Estimated by a model fitted to DFT

| formula | symmetry | case | functional | result |
|---|---|---|---|---|
| alpha-quartz GeO2 | P3121 | Mo on Ge's site next to interstitial Co | ML-predicted hybrid DFT (HSE06) | association energy (energy released on pairing) for Mo_Ge⁰ + Coᵢ⁻ -> (Mo_Ge–Coᵢ)⁻ 0.86 eV |
| GaAs | F-43m | C migration by the vacancy mechanism, zinc-blende, on As's site, paired with a vacancy of As, charge 0 | estimated DFT (r2SCAN) | migration barrier 2.64 eV |